To the reader: each result here is what a machine-learned model estimates the named functional would give, not a calculation or measurement. Some random noise has been added.

The estimated HSE06 value of the binding energy for neutral pair from neutral constituents (> 0 is attractive) for the molybdenum-strontium pair (Mo_i–Sr_Si) in elemental silicon (Si) is 2.2 eV.
We consider F on Ge's site next to Sn on Ge's site in zinc-blende SiGe (F-43m, an ordered alloy), for which the estimated HSE06 binding energy (isolated defects minus complex) for neutral defects is 0.8 eV.
Density functional theory with estimated HSE06 puts the total binding energy (neutral cluster relative to all its separate neutral parts, positive if bound) for the As3SnV cluster in α-Ge at about 4.7 eV.
Estimated HSE06 puts the binding energy Eb for neutral pair from neutral constituents (positive if bound) for interstitial Sc next to interstitial Ta in diamond cubic Si (Fd-3m) at 1.49 eV.
